Surrogate-model predictions

According to ML-r²SCAN+rVV10, an Ag2F(01-11)/La2O2Te(103) stack (remark: this method failed a lab check: work of separation) has a work of separation of 1.26 J/m².